Values estimated by a neural network for possibly hypothetical materials:

[ML-DFT (r2SCAN)] ordered Ba0.5Ca1.5Ge [Pmc2_1]: largest longitudinal d = 6.9 pC/N
[ML-r2SCAN+rVV10] CsYSn4S10 [P-1]: predicted gap slope with log volume = 0.31 eV